Machine-learning estimates, not calculations

## HfZrO4 (Pc), defect pair of F in an interstitial position and a C substitutional on Zr, alloy with ordered site occupancy
surrogate HSE06 results
binding energy (positive if they attract) (C_Zr(+1) + F_i(0) → C_Zr–F_i(+1)): 1.12 eV